# Machine-learning estimates for possibly hypothetical materials (not calculations)

We ran ML-r²SCAN on a single tin impurity atom in titanium (Ti) (P6<sub>3</sub>/mmc) and found that its solution enthalpy referenced to the pure solute element is -1.10 eV.